Estimates for ideal, clean interfaces

ML-predicted r2SCAN+rVV10 run on PtTe2(0001) on a Zr5Ge3(0001) substrate finished: separation work = 2.01 J/m^2
ML-predicted r2SCAN+rVV10 run on Sr2Sn(100) on a SrCO3(101) substrate finished: separation work = 1.13 J/m^2
ML-predicted r2SCAN+rVV10 run on Y2C(0001) on a FePd(101) substrate finished: separation work = 3.27 J/m^2
ML-predicted r2SCAN+rVV10 run on Ag(100) on a ThP(100) substrate finished: separation work = 1.67 J/m^2
ML-predicted r2SCAN+rVV10 run on Pt(111) bonded to WB(110) (remark: this method has passed no lab check, and failed one on pairs that react) finished: ideal work of separation (W_sep) = 4.26 J/m^2
ML-predicted r2SCAN+rVV10 run on ScPd3(100) on a tetragonal YSi2(001) substrate finished: separation work = 4.56 J/m^2
ML-predicted r2SCAN+rVV10 run on P4/nmm ZrS(001) on Pm-3m YZn(100) finished: separation work = 2.02 J/m^2
ML-predicted r2SCAN+rVV10 run on TiSi2(010) (Fddd) on a Nb4N5(100) substrate finished: separation work = 2.37 J/m^2
ML-predicted r2SCAN+rVV10 run on Zr5Ge3(10-10) on an AlB2-type YSi2(10-10) substrate finished: separation work = 3.21 J/m^2
ML-predicted r2SCAN+rVV10 run on Rh(111) bonded to WSi2(110) (remark: this method has passed no lab check, and failed one on pairs that react) finished: ideal work of separation (W_sep) = 4.92 J/m^2
ML-predicted r2SCAN+rVV10 run on Nb3Au(100) on a Ru4Si3(001) substrate finished: separation work = 4.58 J/m^2
ML-predicted r2SCAN+rVV10 run on In2O3(100) on a BaTiF6(10-10) substrate finished: separation work = 0.97 J/m^2
ML-predicted r2SCAN+rVV10 run on Mo3Si(100) on a Fe2O3(10-11) substrate (remark: this method failed a lab check: work of separation) finished: separation work = 3.15 J/m^2
ML-predicted r2SCAN+rVV10 run on YPt3(110) on a BaNb4O6(001) substrate finished: separation work = 1.89 J/m^2
ML-predicted r2SCAN+rVV10 run on Li(110) bonded to CaF2(110) (remark: this method failed a lab check: a work of adhesion's change between two substrates) finished: ideal work of separation (W_sep) = 0.78 J/m^2
ML-predicted r2SCAN+rVV10 run on P6/mmm AlB2(0001) on I-42d ZnGeP2(101) (remark: this method failed a lab check: work of separation) finished: separation work = 1.54 J/m^2
ML-predicted r2SCAN+rVV10 run on P6/mmm CoSn(20-21) on P63/mmc Hf(10-10) finished: separation work = 3.6 J/m^2
ML-predicted r2SCAN+rVV10 run on bcc W(100) on a CaCN2(11-20) substrate (remark: this method failed a lab check: work of separation) finished: separation work = 1.84 J/m^2
ML-predicted r2SCAN+rVV10 run on NaTmS2(10-14) on a NaMgF3(101) substrate finished: separation work = 1.05 J/m^2
ML-predicted r2SCAN+rVV10 run on K(110) bonded to NaCl(110) (remark: this method failed a lab check: a work of adhesion's change between two substrates) finished: ideal work of separation (W_sep) = 0.36 J/m^2
ML-predicted r2SCAN+rVV10 run on P63/mcm Hf5Ge3(0001) on P63/mmc Ti2AlN(0001) finished: separation work = 4.13 J/m^2
ML-predicted r2SCAN+rVV10 run on TiH2(101) on a Nb2Se9(010) substrate (remark: this method failed a lab check: work of separation) finished: separation work = 1.03 J/m^2
ML-predicted r2SCAN+rVV10 run on NbGe2(0001) on a BaSnF6(11-20) substrate (remark: this method failed a lab check: work of separation) finished: separation work = 0.85 J/m^2
ML-predicted r2SCAN+rVV10 run on Ti2O(10-10) on a CdAs2(110) substrate (remark: this method failed a lab check: work of separation) finished: separation work = 2.93 J/m^2